# Estimates from a network trained on simulations for materials that may not exist

Sc2MnHfO6 (space group P21/c) | ML-HSE06 | predicted band gap 4.21 eV
Ir2Br4 (space group P-1), (010) surface | ML-r2SCAN+D4 | ionization energy 5.75 eV